Cd2TeSe (P-4m2), N on Te's site, in the growth that favours it most by ML-r²SCAN+rVV10 with HSE06 band edges (remark: further charges may be stable) -> formation energy with Fermi level in mid gap 2.86 eV